Crystal; Space group; System; Theory; Remark; Result
amorphous Al40B38Si22 oxide; -; -; ML-r2SCAN with HSE06's shift; "a learned potential made the glass; this method failed a lab check"; estimated Tauc gap 6.83 eV
Fe1 Hf6 Sb5 Ti2 V1; Immm, no. 71; -; ML-r2SCAN; -; plasma frequency 2.12 eV
Be3 Mo1 N4; Pmn21, no. 31; interstitial beryllium diffusion, ion charge: 2, path: the easiest; ML-r2SCAN on a learned potential's paths; -; migration barrier 0.84 eV
Ag1 Mg1 O3; P-1, no. 2; -; ML-r2SCAN+U; -; electron effective mass 2.36 electron masses
Hf1 N3 V1; C2/c, no. 15; -; ML-r2SCAN; -; hole mass 1.09 m_e
YbCd; Pm-3m; (100) surface; ML-r2SCAN; -; surface energy 1.02 J/m²
ZrO2 (101) (P42/nmc)/CaSe (100) (Fm-3m) interface, lattice match 2; -; -; ML-r2SCAN+rVV10; this method failed a lab check; work of separation 0.69 J/m²
bilayer Ce2AsBr2; -; -; ML-r2SCAN+rVV10; this method failed a lab check; work of separation 0.217 J/m²
Cu1 La1 Se2; P21/c, no. 14; -; an ML model of an optimally tuned hybrid with spin-orbit coupling; -; estimated band gap 1.82 eV
O6 Sn1 Ta2; C2/c, no. 15; vanadium incorporated on the tin sublattice; ML-HSE06; further charges may be stable; transition level above valence band (+1/0) 1.26 eV
ML GaS supported on Al (111); -; -; ML-r2SCAN+rVV10 with HSE06 band edges; this method failed a lab check; electron barrier 0.62 eV
Al1 Fe8 Ru3 Sn8; Immm, no. 71; -; ML-r2SCAN; -; plasma frequency 2.19 eV